Machine-learning estimates, not calculations

{"formula": "monoclinic zirconia", "sg": "#14", "case": "nitrogen interstitial complexed with germanium incorporated on the zirconium sublattice", "xc": "ML-predicted HSE06", "remark": "shallow levels aren't counted", "(3+/5+) thermodynamic transition level above the valence band edge [eV]": 0.42}